Neural-network predictions for real and hypothetical materials (not simulated directly).

ML-HSE predicts that KZn(BH₄)₃ [Ima2] has an electronic dielectric constant of 2.31.
ML-r²SCAN gives N$_{3}$SeI$_{3}$Br$_{4}$ [P3m1] a high-frequency dielectric constant ε$_{∞}$ (r2SCAN) of 6.62.
ML-HSE predicts that CaSb$_{2}$O$_{6}$ [P$\bar{3}$1m] has an electronic dielectric constant of 3.24.
ML-HSE predicts that AuInGeS$_{3}$ [Cmcm] has an electronic dielectric constant of 9.6.
ML-r2SCANh predicts that Be$_{5}$Cd$_{3}$Si$_{8}$As$_{4}$P$_{12}$ [I$\bar{4}$] has an electronic dielectric constant of 9.1.
ML-HSE predicts that ScGaAl$_{2}$O$_{6}$ [R3] has an electronic dielectric constant of 3.58.
ML-r²SCAN predicts that Li4BeZnCl8 [P-43m] has an electronic dielectric constant of 2.61.
ML-r2SCAN and r2SCAN+rVV10 predicts that LaAgGeS$_{3}$ [P2$_{1}$/m] has an electronic dielectric constant of 8.4.
ML-HSE predicts that Bi$_{6}$TiO$_{8}$(PO$_{4}$)$_{2}$ [C2] has an electronic dielectric constant of 4.59.
ML-HSE predicts that BiCuRe$_{2}$O$_{8}$ [P$\bar{1}$] has an electronic dielectric constant of 5.74.
ML-r2SCAN and r2SCAN+rVV10 predicts that AgGeF$_{3}$ [C2/m] has an electronic dielectric constant of 3.18.
ML-r²SCAN gives SmZrO2N [Pmn21] a high-frequency dielectric constant ε$_{∞}$ (r2SCAN) of 5.77.